Li2PdTeO6 (R3) / ML-r²SCAN+U / shear modulus of elasticity: 60 GPa
Ta2AlC on F-terminated diamond(110) / ML-r²SCAN / interface energy E_int: -3.00 J/m2
RuSbTe (P21/c), interstitial H, in the growth that favours it most / ML-r²SCAN with HSE06 band edges (remark: further charges may be stable) / formation energy with the Fermi level at midgap: 1.26 eV
SiO2 (101) (P4_12_12) with a PrCd (100) (Pm-3m) overlayer / ML-r²SCAN+rVV10 with HSE06 band edges (remark: this method failed a lab check; 4f levels left out) / φ_Bn: 1.98 eV